We used a machine-learned model to estimate what the named method would give for every value below; these are not calculations or measurements. Some random noise has been added.

Checked the surrogate r2SCAN+rVV10 interfacial work of separation (both surfaces relaxed, impurity retained by the one that binds it more strongly) for the Mo (110)/X1 oxyorthosilicate-type La2SiO5 (100) boundary decorated with a sheet density of 1.2e15 aluminum atoms per cm² (remark: this method failed a lab check: a work of adhesion's change between two substrates) and got 1.48 J/m^2.
With the surrogate DFT (r2SCAN) functional, the interface segregation energy (referenced to the dopant inside the semiconductor, negative if the best interface site attracts it) for interstitial zirconium at the interface of Si (111) with an overlayer of TiNi2Ga (remark: an idealized interface) works out to -1.6 eV.
If surrogate DFT (r2SCAN) is used for substitutional indium at the boundary between Si (100) and a film of Rh2Ge (Co2Si type) (remark: an idealized interface), the resulting interface segregation energy (lowest-energy interface site minus semiconductor bulk site) is -1.83 eV.
The surrogate DFT (r2SCAN) prediction for the impurity-modified work of separation of an interface holding 11.2 atoms of hydrogen per square nanometre between Sb (0001) and B-type pentoxide-type Ta2O5 (100) (remark: not checked against measurements) is 0.13 J/m^2.
Estimated bulk-to-interface segregation energy for the NbCr2 (relaxed from COD 1524739)/Si (100) heterointerface hosting the titanium interstitial (remark: an idealized interface) (surrogate DFT (r2SCAN)): -2.4 eV.
For a system consisting of a defect pair of vanadium on a lattice site and a Pt interstitial in Ge, the surrogate hybrid DFT (HSE06) binding energy (positive if they attract) (between neutral defects) is about 0.89 eV.
Surrogate DFT (r2SCAN) puts the interface segregation energy (referenced to the dopant inside the semiconductor, negative if the best interface site attracts it) for the palladium interstitial at the interface between Al2Mg2O5 and Si (100) (remark: an idealized interface; a learned potential made the glass) at -0.2 eV.
What does surrogate DFT (r2SCAN) give for the segregation energy (energy change on moving the dopant from inside the semiconductor to its most stable interface site) of the Sc_i defect at the interface of ScNi2Ga on Si (111) (remark: an idealized interface)? -2.38 eV.
Surrogate DFT (r2SCAN) predicts the solute segregation energy (energy with the dopant at its preferred interface site less that with it in the semiconductor) for an interstitial gold atom at the interface that Si (111) forms with Pd2Ge (Fe2P type) (remark: an idealized interface) to be about -2.2 eV.
What does surrogate hybrid DFT (HSE06) give for the binding energy for neutral defects (positive = bound) of Ag on Ti's site next to Zn on Ti's site in anatase TiO2 (I41/amd)? about -0.43 eV.
Our surrogate DFT (r2SCAN) estimate of the dopant segregation energy (positive if the dopant prefers the semiconductor interior to every interface site) for substitutional gallium on the Ge site at the junction of TaNi2 and Ge (111) (remark: an idealized interface) is -0.53 eV.
Our surrogate hybrid DFT (HSE06) estimate of the association energy for neutral defects (positive if bound) for Cr on Ge's site next to interstitial Sc in zinc-blende SiGe (F-43m, an ordered alloy) is about 2.4 eV.
Within surrogate DFT (r2SCAN), the impurity-modified work of separation for the Ir (001)/zircon-type ZrSiO4 (100) interface with 10.1 atoms/nm² of fluorine (remark: not checked against measurements) comes to 0.65 J/m^2.
For a single gold interstitial at the plane of contact between Ta2B (relaxed from COD 1511330) and Si (111) (remark: an idealized interface), the bulk-to-interface transfer energy (dopant energy at the best interface site minus that in the semiconductor) expected from surrogate DFT (r2SCAN) is about -3.02 eV.
In the case of fluorine at an interstitial site in the interfacial region of PdSi (MnP type)/Si (110) (remark: an idealized interface), the segregation energy (minimum dopant energy over interface sites minus its energy within the semiconductor) from surrogate DFT (r2SCAN) is -1.2 eV.
The segregation energy that surrogate DFT (r2SCAN) assigns to an interface between Os and Si (100) containing gallium at a site normally held by Si (remark: an idealized interface) is -1.05 eV.
In the case of the Pt (001)/rutile-type RuO2 (110) stack with 2.0 atoms of chlorine per square nanometre between the layers (remark: not checked against measurements), the relaxed separation work from surrogate DFT (r2SCAN) is 0.65 J/m^2.
Density functional theory with surrogate DFT (r2SCAN) puts the segregation energy (negative when the best interface site is more stable than a site inside the semiconductor) for an interstitial scandium atom at the Ge (111) face beneath a layer of VSi2 (remark: an idealized interface) at about -1.8 eV.
